Surrogate-model predictions

A defect pair of Hf-site K and Si-site Al in hafnium silicate [I4₁/amd] was studied in surrogate HSE (remark: shallow levels aren't counted), where its (0/-1) defect level above the top of the valence band equals 1.09 eV. Within ML-predicted HSE, a defect pair of interstitial H and interstitial Be in alpha-quartz silica (remark: shallow levels aren't counted) is found to have a (+1/-1) defect level above the top of the valence band of 6.79 eV. Within surrogate HSE, Pt on Si's site next to interstitial Cu in 4H-SiC [P63mc] (remark: shallow levels aren't counted) is found to have a (0/-1) defect level above the top of the valence band of 1.91 eV. Within ML-predicted HSE, a defect pair of interstitial Cu and Mg-site B in magnesium oxide [Fm3̄m] (remark: shallow levels aren't counted) is found to have a (+4/+3) defect level above the top of the valence band of 0.19 eV.